Note: every value here is a machine-learned estimate of the named method's result; none was calculated or measured. Some random noise has been added.

The estimated r2SCAN prediction for the dopant segregation energy (best interface site relative to the semiconductor interior, negative if the interface is preferred) of RhGe (MnP type) on Si(001) with a substitutional In atom at the interface (remark: an idealized interface) is about -1.8 eV.
Modelling the Pb(001)-on-TaSi2(10-11) (C40 structure) interface carrying Cl at a dose of 9.9e14 cm^-2 (remark: not checked against measurements) with estimated r2SCAN, one finds that the work of adhesion (energy per area to part the interface into relaxed surfaces, leaving the impurity where the energy is lower) is 0.15 J/m2.
Method: estimated r2SCAN; property: relaxed work of separation (impurity left on the energetically preferred surface); structure: Pb(111) on ruthenium diboride-type RuB2(110) with B at 1.10 monolayer coverage between them (remark: not checked against measurements); value: 0.90 J/m².
Based on estimated HSE06, the pair binding energy (neutral charge states, negative if unbound) for the product of the Zn interstitial falling into an empty Cu lattice site in cuprite Cu2O is estimated at about 3.3 eV.
Using estimated HSE06, we find that the pair dissociation energy (energy needed to split the neutral pair into isolated neutral defects) for the first-neighbour pair formed by interstitial Ni and an interstitial F atom in GaSb is 1.1 eV.
The entry for a single Zr interstitial at the interface that Si(111) forms with Fe3Si (D03) (remark: an idealized interface) records the estimated r2SCAN energy of segregation (dopant at the optimal interface site minus dopant in the semiconductor) as about -4.0 eV.
